Surrogate-model predictions

Calculations on bcc Mo(110)/TiO2(112) [I4_1/amd] with estimated r2SCAN+rVV10 (remark: this method failed a lab check: work of separation) yield a work of separation of 1.93 J/m².

Calculations on rhombohedral AlF3(01-12)/cubic BeS(100) with estimated r2SCAN+rVV10 yield a work of separation of 1.51 J/m².